Surrogate-model predictions

1. monoclinic HfO2, Re-on-Hf substitution directly beside the Ta_Hf substitutional defect: surrogate HSE06 (remark: shallow levels aren't counted) thermodynamic charge transition level (-1/-2) from the valence band 5.04 eV